Properties predicted by machine learning for materials that may not exist (not first-principles results):

Cu2Mo20Te23Y3 (P-6) by ML-r2SCAN+rVV10 => interband ε2 (3 eV) 17.9
RaHg4F12 (Im-3m) by ML-DFT-r2SCAN => interband ε2 (3 eV) 0.233